Rough figures, taken from calculations and perturbed at random

Q: What does approximate DFT-HSE06 give for a vacancy of O next to a vacancy of O in bixbyite In2O3 (space group Ia-3)?
A: The pair binding energy (v<sub>O</sub><sup>•</sup> + v<sub>O</sub><sup>•</sup> ⇌ (v<sub>O</sub>–v<sub>O</sub>)<sup>••</sup>, positive = bound) is 0.61 eV.

Q: What does approximate DFT-HSE06 give for a Sc-for-Ga substitution paired with an Al-for-Ga substitution in wurtzite GaN (space group No. 186)?
A: The pair binding energy (Al<sub>Ga</sub><sup>×</sup> + Sc<sub>Ga</sub><sup>×</sup> ⇌ (Al<sub>Ga</sub>–Sc<sub>Ga</sub>)<sup>×</sup>, positive = bound) is -0.23 eV.

Q: What does approximate DFT-HSE06 give for N on O's site next to Ti on Mg's site in MgO (space group Fm-3m)?
A: The pair binding energy (N<sub>O</sub>′ + Ti<sub>Mg</sub><sup>•</sup> ⇌ (N<sub>O</sub>–Ti<sub>Mg</sub>)<sup>×</sup>, positive = bound) is 1.35 eV.

Q: What does approximate DFT-HSE06 give for a missing O atom paired with a missing O atom in hexagonal La<sub>2</sub>O<sub>3</sub> (space group No. 164) (remark: a level of v_O(-1) may be missing)?
A: The pair binding energy (v<sub>O</sub>′ + v<sub>O</sub><sup>×</sup> ⇌ (v<sub>O</sub>–v<sub>O</sub>)′, positive = bound) is -0.25 eV.

Task: estimate the approximate DFT-HSE06 result for a missing Si atom paired with a N-for-C substitution in 4H-SiC (space group No. 186) (remark: N_C–v_Si can rearrange into a lower defect; v_Si can rearrange into a lower defect).
Answer: pair binding energy (N<sub>C</sub><sup>•</sup> + v<sub>Si</sub><sup>×</sup> ⇌ (N<sub>C</sub>–v<sub>Si</sub>)<sup>•</sup>, positive = bound) 0.58 eV

Task: estimate the approximate DFT-HSE06 result for a missing Te atom paired with a missing Te atom in cubic ZnTe (remark: v_Te–v_Te can rearrange into a lower defect; v_Te can rearrange into a lower defect).
Answer: pair binding energy (v<sub>Te</sub><sup>×</sup> + v<sub>Te</sub><sup>×</sup> ⇌ (v<sub>Te</sub>–v<sub>Te</sub>)<sup>×</sup>, positive = bound) 0.75 eV

Task: estimate the approximate DFT-HSE06 result for Si on the Hf site paired with a La-for-Hf substitution in hafnon (HfSiO<sub>4</sub>).
Answer: pair binding energy (La<sub>Hf</sub>′ + Si<sub>Hf</sub><sup>•</sup> ⇌ (La<sub>Hf</sub>–Si<sub>Hf</sub>)<sup>×</sup>, positive = bound) 0.6 eV

Task: estimate the approximate DFT-HSE06 result for a missing N atom paired with a Be-for-B substitution in zinc-blende BN (remark: v_N can rearrange into a lower defect).
Answer: pair binding energy (Be<sub>B</sub>′ + v<sub>N</sub><sup>×</sup> ⇌ (Be<sub>B</sub>–v<sub>N</sub>)′, positive = bound) 1.06 eV

Q: What does approximate DFT-HSE06 give for C on N's site next to Y on Al's site in wurtzite AlN (space group P63mc)?
A: The pair binding energy (C<sub>N</sub>′ + Y<sub>Al</sub><sup>×</sup> ⇌ (C<sub>N</sub>–Y<sub>Al</sub>)′, positive = bound) is -0.15 eV.

Task: estimate the approximate DFT-HSE06 result for a F interstitial defect paired with a Ba-for-Hf substitution in m-HfO<sub>2</sub> (remark: Ba_Hf–F_i can rearrange into a lower defect; the host may rearrange around Ba_Hf(0); the host may rearrange around F_i(0); F_i can rearrange into a lower defect).
Answer: pair binding energy (Ba<sub>Hf</sub><sup>×</sup> + F<sub>i</sub><sup>×</sup> ⇌ (Ba<sub>Hf</sub>–F<sub>i</sub>)<sup>×</sup>, positive = bound) 1.85 eV

Q: What does approximate DFT-HSE06 give for a missing O atom paired with a P-for-Si substitution in zircon-type ZrSiO<sub>4</sub>?
A: The pair binding energy (P<sub>Si</sub>′ + v<sub>O</sub>′′ ⇌ (P<sub>Si</sub>–v<sub>O</sub>)′′′, positive = bound) is 1.81 eV.

Q: What does approximate DFT-HSE06 give for a Ge vacancy paired with a Ge vacancy in diamond-cubic Ge (space group No. 227)?
A: The pair binding energy (E<sub>F</sub> = E<sub>v</sub> + E<sub>g</sub>/2, positive = bound) is 1.46 eV.